Values estimated by a neural network for real and hypothetical materials.

crystal & method & remark & result \\
\hline
orthorhombic ZrPtGe (100) on a PbFCl-type LaSF (001) substrate & ML-r²SCAN+rVV10 with HSE06 band edges & this method failed a lab check & n-SBH -0.27 eV \\
amorphous Nd0.6Sc0.4O1.5 on InSb & ML-r²SCAN with hybrid band edges & a learned potential made the glass; this method failed a lab check; 4f levels left out & CBO (Nd0.6Sc0.4O1.5 relative to InSb) 3.11 eV \\